Estimated by a model fitted to DFT

ML-estimated HSE06 gives a nearest-neighbor pair of Nb at a Hf site and substitutional In on the Hf sublattice in monoclinic HfO2 a binding energy evaluated at the conduction band's bottom of -0.16 eV.